Output of a DFT surrogate for materials that may not exist (not calculations).

[ML-r²SCAN] tetragonal P2RuGaN (P4/mmm, #123): states at the Fermi level = 0.28 per eV per atom
[ML-r²SCAN] monoclinic Zr4Al3PdAu6 (Pm, #6): states at the Fermi level = 0.32 per eV per atom
[ML-r2SCAN+rVV10] monoclinic La6Bi2PSe3 (C2/m, #12): states at the Fermi level = 0.41 per eV per atom
[ML-r²SCAN] Y4Mg5In3Pd4Pt3 (F-43m): states at the Fermi level = 0.56 per eV per atom